Surrogate-model predictions

## zinc-blende Si0.5Ge0.5, Sn substitutional on Ge neighboring a Be substitutional on Si (SnGe–BeSi), alloy with ordered site occupancy
ML-HSE results
E_bind (neutral defects, positive if bound): 0.03 eV

## monoclinic hafnium(IV) oxide, H interstitial defect neighboring a Sn substitutional on Hf (H_{i}–Sn_{Hf})
ML-estimated HSE results
E_bind ((Sn_{Hf}-H_{i})[+] formed from Sn_{Hf}[0] + H_{i}[+], positive if bound): 0.1 eV

## tetragonal strontium titanium trioxide (space group I4/mcm), Zn substitutional on Sr neighboring a Ge substitutional on Sr (ZnSr–GeSr)
ML-predicted HSE results
E_bind ((Ge_{Sr}-Zn_{Sr})[3+] formed from Ge_{Sr}[2+] + Zn_{Sr}[+], positive if bound): 0.3 eV

## rhombohedral lanthanum aluminium oxide, O interstitial neighboring a Ni substitutional on La (O_{i}–Ni_{La})
surrogate HSE results
E_bind ((Ni_{La}-O_{i})[2+] formed from Ni_{La}[+] + O_{i}[+], positive if bound): 1.21 eV